# A fitted model's guesses for materials that may not exist

Task: estimate the ML-DFT (r2SCAN) result for Cu3Fe4Hf8Pt27 [Pca21, no. 29].
Answer: shear modulus G 88 GPa

Task: estimate the ML-r2SCAN+rVV10 result for Au(111) [Fm-3m]/MoTe2(0001) [P63/mmc], coincidence cell 2 (remark: this method failed a lab check).
Answer: work of separation 0.77 J m-2

Task: estimate the ML-DFT (r2SCAN) result for HfN on GaAs(100).
Answer: specific interfacial energy 1.15 J m-2

Task: estimate the ML-r2SCAN with HSE06's shift result for Zr0.62Te0.32Ge0.06O2 glass (remark: a learned potential made the glass; this method failed a lab check).
Answer: estimated Tauc bandgap Eg 4.11 eV

Q: What does ML-GW (G0W0 from HSE06) give for Ag5F2Se2 [C2/m, no. 12]?
A: The estimated bandgap is 0.27 eV.

Task: estimate the ML-r2SCAN+rVV10 result for Zn2SnIrPdS8 [C2].
Answer: bulk modulus K 69 GPa

Q: What does ML-DFT (r2SCAN) give for GdSi on GaSb(110)?
A: The specific interfacial energy is 0.00 J m-2.

Task: estimate the ML-r2SCAN+rVV10 result for La0.83Zr0.1Al0.07O1.55 glass (remark: a learned potential made the glass).
Answer: energy of formation ΔEf -3.67 eV atom⁻¹

Task: estimate the ML model of a dielectric-dependent hybrid+SOC result for the β-Ga0.5Al1.5O3/β-Ga0.75Al1.25O3 heterojunction on a (001) β-Ga2O3 substrate (remark: this method failed a lab check).
Answer: CBM of β-Al1.25Ga0.75O3 relative to β-Al1.5Ga0.5O3 -0.17 eV

Q: What does ML-r2SCAN+rVV10 give for Al0.59Ta0.26Ti0.15O1.835 glass (remark: a learned potential made the glass)?
A: The Young's modulus is 132 GPa.

Q: What does ML-DFT-PBEsol give for the Mo2Na2S7 (100) surface [C2/m, no. 12]?
A: The E_vac − E_VBM is 5.82 eV.

Task: estimate the ML-RPBE result for the (102) surface of Zr3NbFe4Ge8 [Pmm2].
Answer: DFT (RPBE) adsorption energy for N* -0.73 eV

Q: What does an ML model of a learned potential give for Al0.45Y0.35Ga0.2O1.5 glass?
A: The volumetric mass density is 4.08 g cm⁻³.

Q: What does ML-DFT (r2SCAN) give for Hf8InSN11 [P-1]?
A: The bulk modulus K is 188 GPa.

Task: estimate the ML-DFT (r2SCAN) result for the Ca13Si9Sr4 (010) surface [Cm, no. 8].
Answer: E_ads(F) from r2SCAN -3.21 eV

Task: estimate the ML-DFT (r2SCAN) result for Co2NbW [P-1, no. 2].
Answer: bulk modulus K 225 GPa

Q: What does ML-DFT (r2SCAN) give for RhSn2 on 3C-SiC(001)?
A: The specific interfacial energy is 1.48 J m-2.

Q: What does ML-r2SCAN+rVV10 give for ZnTe(110) [F-43m]/FeSi(110) [P213] (remark: this method failed a lab check)?
A: The work of separation is 1.57 J m-2.

Q: What does ML-DFT (r2SCAN) give for Ti3AuC2 [P63/mmc]?
A: The estimated bandgap is 0.00 eV.

Task: estimate the ML-r2SCAN+rVV10 result for amorphous Se60Al40 oxynitride with 62% N (remark: a learned potential made the glass).
Answer: energy of formation ΔEf -1.04 eV atom⁻¹

Task: estimate the ML-r2SCAN+rVV10 result for Rb2PtCl6 [Fm-3m].
Answer: hole mass 2.69 m₀

Q: What does ML-hybrid DFT (HSE06) give for BiS4Te [P212121, no. 19]?
A: The formation energy is -0.05 eV atom⁻¹.

Q: What does ML-hybrid DFT (HSE06) give for P4SnZn4 [P42/nmc, no. 137]?
A: The estimated bandgap is 0.64 eV.

Q: What does ML-RPBE give for the Ac2MoO10Sn4 (110) surface [Pm-3m, no. 221]?
A: The DFT (RPBE) adsorption energy for N* is 1.10 eV.

Q: What does ML-r2SCAN+rVV10 give for a neutral Cu vacancy in Cu4SbS3 [I4/mmm] (Cu-rich)?
A: The defect formation enthalpy ΔHf is 0.10 eV.

Q: What does ML-DFT (r2SCAN) give for BeZr on amorphous HfO2 (remark: a learned potential made the glass)?
A: The work of separation W_sep without relaxation is 3.64 J m-2.

Q: What does ML-DFT (r2SCAN) give for crystalline HfLu/HfO2 (remark: a learned potential made the glass; this method failed a lab check)?
A: The effective gate work function φm,eff is 3.41 eV.

Q: What does ML-r2SCAN with HSE06 band edges give for interstitial Be in Be5Se2Te3 [I-4m2, no. 119] (remark: further charges may be stable)?
A: The donor level (+1/0) above Ev is 1.98 eV.

Task: estimate the ML-DFT (r2SCAN) result for the As2Ba4Se (33-1) surface [Cc, no. 9].
Answer: surface energy γ 0.58 J m-2

Task: estimate the ML-HSE06+SOC result for Zn0.9375Mg0.0625S0.25Se0.625Te0.125/Ge on GaAs(001) (remark: this method failed a lab check).
Answer: CBM of Ge relative to Zn0.9375Mg0.0625S0.25Se0.625Te0.125 -0.09 eV

Q: What does ML-DFT (r2SCAN) give for Ga3La/HfO2 (remark: a learned potential made the glass; this method failed a lab check)?
A: The effective gate work function φm,eff is 3.36 eV.

Q: What does ML-hybrid DFT (HSE06) give for N2SnYb [I-42d, no. 122]?
A: The estimated bandgap is 0.39 eV.